Estimated by a model fitted to DFT

| Crystal | Theory | Remark | Separation work [J m⁻²] |
|---|---|---|---|
| Si (111) [Fd-3m] on a Ba2NF (0001) [R-3m] substrate | ML-predicted r2SCAN+rVV10 | - | 1.5 |
| La (0001) [P63/mmc] on a B6P (10-11) [R-3m] substrate | ML-predicted r2SCAN+rVV10 | this method failed a lab check: work of separation | 3.6 |
| ZrSi (001) [Cmcm] on a Si (100) [Fd-3m] substrate | ML-predicted r2SCAN+rVV10 | this method failed a lab check: work of separation | 2.2 |
| ScPd3 (110) [Pm-3m] on a Ti (10-11) [P63/mmc] substrate | ML-predicted r2SCAN+rVV10 | - | 4.5 |
| SiGe (110) [F-43m] on a BeTe (110) [F-43m] substrate | ML-predicted r2SCAN+rVV10 | - | 1.8 |
| Pt (111) [Fm-3m] on a Mo2N (101) [I41/amd] substrate | ML-predicted r2SCAN+rVV10 | - | 5.6 |
| HfRu (100) [Pm-3m] on a RuO2 (110) [P42/mnm] substrate | ML-predicted r2SCAN+rVV10 | - | 6.2 |
| NbPd3 (112) [I4/mmm] on an YSi2 (10-11) [P6/mmm] substrate | ML-predicted r2SCAN+rVV10 | - | 3 |